Estimated by a model fitted to DFT

Within ML-predicted r²SCAN+rVV10, orthorhombic ZrO2(100) with a cubic Ca2Ta2O7(100) overlayer is found to have a work of separation (WoS) of 1.79 J/m^2.

tetragonal TaNi2(110) with a cubic YbIn(110) overlayer was studied in ML-predicted r²SCAN+rVV10, where its work of separation (WoS) equals 2.84 J/m^2.

Within ML-predicted r²SCAN+rVV10, F-43m GaSb(100) on P4/nmm Bi2OS2(001) is found to have a work of separation (WoS) of 0.34 J/m^2.

Within ML-predicted r²SCAN+rVV10, Pm-3m TbZn(110) on P-3m1 SrMg2N2(0001) (remark: this method failed a lab check: work of separation) is found to have a work of separation (WoS) of 1.48 J/m^2.

P6422 TaSi2(0001) on Fm-3m Al(111) was studied in ML-predicted r²SCAN+rVV10, where its work of separation (WoS) equals 3.3 J/m^2.

Within ML-predicted r²SCAN+rVV10, tetragonal TiAl3(101) with a cubic Ta(110) overlayer is found to have a work of separation (WoS) of 3.81 J/m^2.

orthorhombic Cs2P3(001) with a trigonal GeO2(10-11) overlayer was studied in ML-predicted r²SCAN+rVV10, where its work of separation (WoS) equals 0.65 J/m^2.

Within ML-predicted r²SCAN+rVV10, W(100) (Im-3m) with an orthorhombic PtSi(100) overlayer is found to have a work of separation (WoS) of 4.8 J/m^2.

cubic ZrO2(111) with a cubic BaSe(100) overlayer was studied in ML-predicted r²SCAN+rVV10, where its work of separation (WoS) equals 0.5 J/m^2.

Within ML-predicted r²SCAN+rVV10, rhombohedral BaB2O4(11-20) with a tetragonal FeNi(100) overlayer (remark: this method failed a lab check: work of separation) is found to have a work of separation (WoS) of 0.76 J/m^2.

orthorhombic Y3Ge4(001) with an orthorhombic CuSe2(010) overlayer was studied in ML-predicted r²SCAN+rVV10, where its work of separation (WoS) equals 2.02 J/m^2.

cubic KMgF3(100) with a hexagonal Zr(0001) overlayer was studied in ML-predicted r²SCAN+rVV10 (remark: this method failed a lab check: work of separation), where its work of separation (WoS) equals 0.84 J/m^2.